| compound | method | remark | work of separation [J/m^2] |
|---|---|---|---|
| palladium(001) deposited on zirconium carbide (001) (rock salt type) | ML-r2SCAN+rVV10 | this method failed a lab check | 3.35 |
| AgMg(110) deposited on B-terminated ditungsten boride (001) (CuAl2 type) | ML-r2SCAN+rVV10 | this method failed a lab check | 2.50 |
| Rh(111) on TaN-ended Ta2N(11−21) (ε-Fe2N structure) | ML-r2SCAN+rVV10 | this method failed a lab check | 5.09 |
| antimony(0001) deposited on dititanium nitride (111) (anti-rutile type) | ML-r2SCAN+rVV10 | this method failed a lab check | 1.31 |
| iron(110) deposited on lithium fluoride (110) (rock salt type) | ML-r2SCAN+rVV10 | this method failed a lab check | 0.72 |
| lanthanum(111) deposited on Sr-terminated strontium molybdate(IV) (001) (cubic perovskite type) | ML-r2SCAN+rVV10 | this method failed a lab check | 1.43 |
| Zr(0001) on Sr-ended SrZrO3(010) (orthorhombic perovskite structure) | ML-r2SCAN+rVV10 | this method failed a lab check | 1.54 |
| antimony(0001) deposited on strontium fluoride (110) (fluorite type) | ML-r2SCAN+rVV10 | this method failed a lab check | 0.23 |
| TiN(001) on RuB2(210) (ruthenium diboride structure) | ML-r2SCAN+rVV10 | this method failed a lab check | 2.09 |
| magnesium(0001) deposited on sodium fluoride (001) (rock salt type) | ML-r2SCAN+rVV10 | this method failed a lab check | 0.23 |
| ruthenium(0001) deposited on Mo-terminated molybdenum diboride (0001) (rhombohedral molybdenum diboride type) | ML-r2SCAN+rVV10 | this method failed a lab check | 5.71 |
| rhodium(001) deposited on Sr-terminated strontium molybdate(IV) (001) (cubic perovskite type) | ML-r2SCAN+rVV10 | this method failed a lab check | 1.80 |
| CoAl(110) on Nb2O5(111) (B-type pentoxide structure) | ML-r2SCAN+rVV10 | this method failed a lab check | 1.27 |
| zinc(0001) deposited on molybdenum dioxide (−101) (tugarinovite type) | ML-r2SCAN+rVV10 | this method failed a lab check | 0.62 |
| Pd(001) on Zr-ended CaZrO3(010) (orthorhombic perovskite structure) | ML-r2SCAN+rVV10 | this method failed a lab check | 1.54 |
| Ta(110) on Pd2Si(10−11) (Fe2P structure) | ML-r2SCAN+rVV10 | this method failed a lab check | 3.79 |
| rhenium(0001) deposited on strontium stannate (001) (orthorhombic perovskite type) | ML-r2SCAN+rVV10 | this method failed a lab check | 2.44 |
| sodium(110) deposited on hafnium carbide (001) (rock salt type) | ML-r2SCAN+rVV10 | this method failed a lab check | 0.93 |
| nickel monoaluminide (110) deposited on vanadium nitride (001) (rock salt type) | ML-r2SCAN+rVV10 | this method failed a lab check | 1.70 |
| copper(111) deposited on yttrium fluoride (001) (β-YF3 type) | ML-r2SCAN+rVV10 | this method failed a lab check | 0.59 |
| potassium(110) deposited on niobium monoboride (010) (CrB type) | ML-r2SCAN+rVV10 | this method failed a lab check | 0.87 |
| copper(111) deposited on boron phosphide (110) (zinc blende type) | ML-r2SCAN+rVV10 | this method failed a lab check | 2.36 |
| zinc(0001) deposited on yttrium phosphate (100) (zircon type) | ML-r2SCAN+rVV10 | this method failed a lab check | 0.51 |
| Cu(111) on TiSi(210) (FeB structure) | ML-r2SCAN+rVV10 | this method failed a lab check | 3.00 |
| copper(111) deposited on aluminum fluoride (01−12) (rhombohedral trifluoride type) | ML-r2SCAN+rVV10 | this method failed a lab check | 0.38 |
| gold(001) deposited on tin dioxide (110) (rutile type) | ML-r2SCAN+rVV10 | this method failed a lab check | 1.20 |
| aluminum(001) deposited on lanthanum oxyorthosilicate (100) (X1 oxyorthosilicate type) | ML-r2SCAN+rVV10 | this method failed a lab check | 1.03 |
| AgMg(110) deposited on zinc fluoride (110) (rutile type) | ML-r2SCAN+rVV10 | this method failed a lab check | 1.15 |
| hafnium(0001) deposited on titanium dioxide (110) (rutile structure) | ML-r2SCAN+rVV10 | this method failed a lab check | 3.35 |
| sodium(110) deposited on Ca-terminated calcium titanate (010) (orthorhombic perovskite type) | ML-r2SCAN+rVV10 | this method failed a lab check | 0.56 |
| copper(001) deposited on titanium monosilicide (210) (FeB type) | ML-r2SCAN+rVV10 | this method failed a lab check | 3.04 |
| gold(111) deposited on magnesium fluoride (100) (rutile type) | ML-r2SCAN+rVV10 | this method failed a lab check | 0.29 |